Estimated by a model fitted to DFT

P63/mmc Pt2Si3(0001) on C2/c Lu2SiO5(10-1) | ML-r²SCAN+rVV10 (remark: this method failed a lab check: work of separation) | work of separation W_sep 1.02 J m-2
sulvanite-type Cu3VSe4(110)/tetragonal BaTiO3(110) junction | ML-r²SCAN+rVV10 | work of separation W_sep 0.83 J m-2
Ta(110)–ThO2(110) interface | ML-r²SCAN+rVV10 (remark: this method failed a lab check: a work of adhesion's change between two substrates) | work of separation W_sep 1.6 J m-2
pyrochlore Bi2Ir2O7(100)/cubic LaN(100) junction | ML-r²SCAN+rVV10 (remark: this method failed a lab check: work of separation) | work of separation W_sep 1.8 J m-2
hexagonal TiB2(0001)/cubic ZnSe(110) junction | ML-r²SCAN+rVV10 (remark: this method failed a lab check: work of separation) | work of separation W_sep 2.79 J m-2
body-centered cubic W(111)/cubic TaC(100) junction | ML-r²SCAN+rVV10 | work of separation W_sep 3.44 J m-2
hexagonal perovskite Ba5Ta4O15(0001)/palmierite-type Ba3P2O8(0001) junction | ML-r²SCAN+rVV10 | work of separation W_sep 1.44 J m-2
cubic V3Si(110)/cubic InSb(110) junction | ML-r²SCAN+rVV10 (remark: this method failed a lab check: work of separation) | work of separation W_sep 2.94 J m-2
P42/mnm IrO2(110) on Pm-3m HfRu(110) | ML-r²SCAN+rVV10 | work of separation W_sep 4.66 J m-2
cubic NdSe(100)/hexagonal LaCu2(10-11) junction | ML-r²SCAN+rVV10 | work of separation W_sep 1.33 J m-2
NaCl-type NaI(100)/trigonal SrZn2P2(10-11) junction | ML-r²SCAN+rVV10 | work of separation W_sep 0.28 J m-2
P6/mmm LaGa2(0001) on Fm-3m TiC(100) | ML-r²SCAN+rVV10 | work of separation W_sep 2.19 J m-2